Estimates for ideal, clean interfaces

F-43m InSb(100) on Pmmn CrSBr(001) by ML-estimated r²SCAN+rVV10 → ideal work of separation (W_sep) 0.24 J/m²
P4/mbm Hf3Ge2 (110)/Im-3m Ra (110) interface by ML-estimated r²SCAN+rVV10 → ideal work of separation (W_sep) 1.66 J/m²
P6/mmm TaB2(10-11) on Fm-3m InTe(111) by ML-estimated r²SCAN+rVV10 → ideal work of separation (W_sep) 1.23 J/m²
P4mm BaTiO3 (110)/I4/mmm Rb2HgO2 (001) interface by ML-estimated r²SCAN+rVV10 → ideal work of separation (W_sep) 0.31 J/m²
P6/mmm TiB2 (0001)/Immm Rb2PtS2 (011) interface by ML-estimated r²SCAN+rVV10 (remark: this method failed a lab check: work of separation) → ideal work of separation (W_sep) 0.7 J/m²
P42/mnm V8N (100)/Fm-3m HfO2 (111) interface by ML-estimated r²SCAN+rVV10 (remark: this method failed a lab check: work of separation) → ideal work of separation (W_sep) 2.38 J/m²
Cmcm YGe (111)/Pmc21 InGaN2 (100) [wurtzite (11-20)] interface by ML-estimated r²SCAN+rVV10 (remark: this method failed a lab check: work of separation) → ideal work of separation (W_sep) 2.17 J/m²
P-3m1 SrZn2As2 (0001)/R-3m Bi2Te2Se (0001) interface by ML-estimated r²SCAN+rVV10 → ideal work of separation (W_sep) 0.49 J/m²
Pmmn RuB2 (001)/Fm-3m ThSe (100) interface by ML-estimated r²SCAN+rVV10 → ideal work of separation (W_sep) 2.51 J/m²
Cmcm Zr3AlN (010)/C2/m NbAs2 (001) interface by ML-estimated r²SCAN+rVV10 → ideal work of separation (W_sep) 5.3 J/m²
Fm-3m Al (111)/P6/mmm AlB2 (10-12) interface by ML-estimated r²SCAN+rVV10 → ideal work of separation (W_sep) 1.95 J/m²
CuAu (101)/RuSi (110) interface by ML-estimated r²SCAN+rVV10 (remark: this method has passed no lab check, and failed one on pairs that react) → separation work 2.54 J/m²
Fm-3m Ir (111)/Pnnm CuSe2 (001) interface by ML-estimated r²SCAN+rVV10 → ideal work of separation (W_sep) 2.45 J/m²
Pm-3m YAg (110)/Ia-3 Lu2O3 (110) interface by ML-estimated r²SCAN+rVV10 (remark: this method failed a lab check: work of separation) → ideal work of separation (W_sep) 2.27 J/m²
Fm-3m RbCl (100)/I-42d CuBS2 (101) interface by ML-estimated r²SCAN+rVV10 → ideal work of separation (W_sep) 0.48 J/m²
P63/m Nb3S4 (10-10)/I4/mcm SrS2 (112) interface by ML-estimated r²SCAN+rVV10 (remark: this method failed a lab check: work of separation) → ideal work of separation (W_sep) 1.32 J/m²
P21/m Pt6Si5 (001)/P63/mmc MnSb (10-11) interface by ML-estimated r²SCAN+rVV10 → ideal work of separation (W_sep) 2.43 J/m²
P4/mmm CuAu (001)/P6/mmm YSi2 (11-20) interface by ML-estimated r²SCAN+rVV10 → ideal work of separation (W_sep) 2.75 J/m²
Ibam SiS2 (010)/I-4 Cu2ZnSnS4 (001) interface by ML-estimated r²SCAN+rVV10 → ideal work of separation (W_sep) 0.4 J/m²
Ni (001)/SrF2 (110) interface by ML-estimated r²SCAN+rVV10 (remark: this method failed a lab check: a work of adhesion's change between two substrates) → separation work 0.62 J/m²
Fd-3m TiW (111) [bcc (111)]/Pmmn Cu3Al (100) interface by ML-estimated r²SCAN+rVV10 → ideal work of separation (W_sep) 3.48 J/m²
P4/nmm ZrS (001)/I-42m Cu2HgGeS4 (001) interface by ML-estimated r²SCAN+rVV10 (remark: this method failed a lab check: work of separation) → ideal work of separation (W_sep) 0.5 J/m²
Pm-3m TlBr (110)/P63/mmc CuScO2 (11-22) interface by ML-estimated r²SCAN+rVV10 → ideal work of separation (W_sep) 1.05 J/m²
I4/mcm Mo5Si3(100) on Fm-3m ZrN(100) by ML-estimated r²SCAN+rVV10 → ideal work of separation (W_sep) 2.92 J/m²